Surrogate-model predictions

GaSe(0001) [P63/mmc] grown on ZrMo2O8(20-1) [C2/c] was studied in surrogate r2SCAN+rVV10, where its work of interfacial separation equals 0.24 J/m^2. Na(110) in contact with KTaO3(110) was studied in surrogate r2SCAN+rVV10 (remark: this method failed a lab check: a work of adhesion's change between two substrates), where its work of separation (WoS) equals 0.81 J/m^2. WTe2(001) [Pmn21] grown on ScNi2(110) [Fd-3m] was studied in surrogate r2SCAN+rVV10, where its work of interfacial separation equals 1.68 J/m^2. Within surrogate r2SCAN+rVV10, LuMg(111) [Pm-3m] grown on B6As(0001) [R-3m] (remark: this method failed a lab check: work of separation) is found to have a work of interfacial separation of 3.43 J/m^2.